Estimated by a model fitted to DFT

crystal	functional	remark	result
AlInP$_{2}$ (001) [zincblende (100)] covered by Cu$_{3}$TaS$_{4}$ (100)	ML-predicted r²SCAN+rVV10	-	work per unit area to separate the interface into two free surfaces 1.2 J m-2
polar orthorhombic ZrO$_{2}$ (100) covered by TbTe (100)	ML-predicted r²SCAN+rVV10	this method failed a lab check: work of separation	work per unit area to separate the interface into two free surfaces 1.1 J m-2
AgGaSe$_{2}$ (101) covered by PtTe$_{2}$ (0001)	ML-predicted r²SCAN+rVV10	this method failed a lab check: work of separation	work per unit area to separate the interface into two free surfaces 0.4 J m-2
ZrTe$_{5}$ (010) covered by YGe (001)	ML-predicted r²SCAN+rVV10	-	work per unit area to separate the interface into two free surfaces 0.9 J m-2
CoCr$_{2}$O$_{4}$ (100) covered by BaO$_{2}$ (001)	ML-predicted r²SCAN+rVV10	-	work per unit area to separate the interface into two free surfaces 0.8 J m-2
P3121 GeO2(01-11) on Pnma Cd2GeAs4(001)	ML-predicted r²SCAN+rVV10	-	work per unit area to separate the interface into two free surfaces 1.5 J m-2
Al$_{3}$Sc (111)/TaN-terminated TaN (0001) (ε-TaN structure) interface	ML-predicted r²SCAN+rVV10	this method has passed no lab check, and failed one on pairs that react	reversible work per unit area to separate the interface into two free surfaces 2.7 J m-2
RuB$_{2}$ (001) covered by CoAl (110)	ML-predicted r²SCAN+rVV10	-	work per unit area to separate the interface into two free surfaces 3.4 J m-2
Fm-3m ThN(100) on Pnma NiGe(011)	ML-predicted r²SCAN+rVV10	-	work per unit area to separate the interface into two free surfaces 2.1 J m-2
Pm-3m VIr3(110) on Pnma YAlO3(100)	ML-predicted r²SCAN+rVV10	this method failed a lab check: work of separation	work per unit area to separate the interface into two free surfaces 2.7 J m-2
P6422 TaSi2(10-10) on P63/mmc V2AlC(0001)	ML-predicted r²SCAN+rVV10	-	work per unit area to separate the interface into two free surfaces 4.5 J m-2
I41md NbP(001) on Pm-3m LaZn(100)	ML-predicted r²SCAN+rVV10	-	work per unit area to separate the interface into two free surfaces 3.5 J m-2
LaSn$_{3}$ (111) covered by YB$_{6}$ (111)	ML-predicted r²SCAN+rVV10	-	work per unit area to separate the interface into two free surfaces 1.1 J m-2
FeP$_{2}$ (101) covered by NbB$_{2}$ (0001)	ML-predicted r²SCAN+rVV10	this method failed a lab check: work of separation	work per unit area to separate the interface into two free surfaces 4.6 J m-2
Cu$_{2}$MgSiS$_{4}$ (010) covered by CaH$_{2}$ (011)	ML-predicted r²SCAN+rVV10	-	work per unit area to separate the interface into two free surfaces 0.9 J m-2
ThRh$_{3}$ (100) covered by TiSi$_{2}$ (001) (Fddd)	ML-predicted r²SCAN+rVV10	-	work per unit area to separate the interface into two free surfaces 5.3 J m-2
NbB (001) covered by LuIr$_{2}$ (110)	ML-predicted r²SCAN+rVV10	-	work per unit area to separate the interface into two free surfaces 4.7 J m-2
Sc$_{5}$Si$_{3}$ (10-10) covered by Mo$_{3}$Si (100)	ML-predicted r²SCAN+rVV10	-	work per unit area to separate the interface into two free surfaces 3.6 J m-2
Pnma Sn2S3(001) on F-43m BN(110)	ML-predicted r²SCAN+rVV10	-	work per unit area to separate the interface into two free surfaces 0.5 J m-2
NbRu (101) covered by LaSb (100)	ML-predicted r²SCAN+rVV10	-	work per unit area to separate the interface into two free surfaces 2.4 J m-2
P-3m1 SrZn2As2(0001) on R-3m Bi2Te2Se(0001)	ML-predicted r²SCAN+rVV10	-	work per unit area to separate the interface into two free surfaces 0.5 J m-2
Ba$_{2}$ZnN$_{2}$ (110) covered by NbO (110)	ML-predicted r²SCAN+rVV10	this method failed a lab check: work of separation	work per unit area to separate the interface into two free surfaces 1.7 J m-2
YH$_{2}$ (111) covered by IrSi (101)	ML-predicted r²SCAN+rVV10	-	work per unit area to separate the interface into two free surfaces 2.3 J m-2
Fm-3m Pt(110) on R-3m NaErS2(10-14)	ML-predicted r²SCAN+rVV10	this method failed a lab check: work of separation	work per unit area to separate the interface into two free surfaces 2 J m-2